compound, symmetry, method, result
La5In2, Ibam, ML-r2SCAN, reflectance at 450 nm 60.4 %
Mg5SeS4, I-4m2, ML-r2SCAN, hole-polaron mass m_pol 2.44 m₀